Machine-learning estimates, not calculations

ML-predicted r2SCAN+rVV10 run on P4/nmm LaOCl(001) on F-43m ZnS(110) finished: work of separation = 0.22 J/m²
ML-predicted r2SCAN+rVV10 run on cubic Al(100) deposited on cubic YZn(100) finished: work of separation = 2.49 J/m²
ML-predicted r2SCAN+rVV10 run on P6222 TaGe2(10-11) on I41/a BaWO4(112) (remark: this method failed a lab check: work of separation) finished: work of separation = 0.98 J/m²
ML-predicted r2SCAN+rVV10 run on Pnma SrNbO3(010) on I-42d CuGaSe2(110) (remark: this method failed a lab check: work of separation) finished: work of separation = 1.19 J/m²
ML-predicted r2SCAN+rVV10 run on Fm-3m PtIn2(111) on I4/mmm TaNi2(001) finished: work of separation = 2.68 J/m²
ML-predicted r2SCAN+rVV10 run on orthorhombic Ti3B4(001) deposited on cubic Pd3Sn(110) finished: work of separation = 3.76 J/m²
ML-predicted r2SCAN+rVV10 run on Pmmn RuB2(100) on Pnnm Bi2O2S(021) (remark: this method failed a lab check: work of separation) finished: work of separation = 1.54 J/m²
ML-predicted r2SCAN+rVV10 run on cubic LiGa(110) deposited on orthorhombic ScSi(001) finished: work of separation = 1.57 J/m²
ML-predicted r2SCAN+rVV10 run on tetragonal Mo5Ge3(110) deposited on cubic Al(111) finished: work of separation = 3.28 J/m²
ML-predicted r2SCAN+rVV10 run on cubic Cu3TaSe4(100) deposited on orthorhombic CaZrO3(010) finished: work of separation = 1.01 J/m²
ML-predicted r2SCAN+rVV10 run on hexagonal Mg(10-10) deposited on orthorhombic PdSi(101) finished: work of separation = 2.19 J/m²
ML-predicted r2SCAN+rVV10 run on cubic GaP(110) deposited on hexagonal CrSi2(10-10) finished: work of separation = 1.83 J/m²
ML-predicted r2SCAN+rVV10 run on hexagonal Tc(10-10) deposited on orthorhombic Hf3AlN(021) finished: work of separation = 4.74 J/m²
ML-predicted r2SCAN+rVV10 run on hexagonal MoP(10-10) deposited on cubic PtSn2(110) finished: work of separation = 1.36 J/m²
ML-predicted r2SCAN+rVV10 run on orthorhombic Nb3B4(001) deposited on hexagonal NiAs(10-11) finished: work of separation = 4.21 J/m²
ML-predicted r2SCAN+rVV10 run on rhombohedral MoB2(10-14) deposited on orthorhombic NiB(110) finished: work of separation = 4.1 J/m²